Calculated results with some random noise added

The Sc_Hf-H_i complex in HfZrO4 (Pc) (an ordered alloy) was studied in approximate HSE06, where its association energy for Sc_Hf(-1) + H_i(-1) → Sc_Hf–H_i(-2) equals 0 eV.

A single B atom replacing C adjacent to an interstitial O atom in 4H-SiC (P63mc) was studied in approximate HSE06, where its complex binding energy for total charge -1 equals 1.18 eV.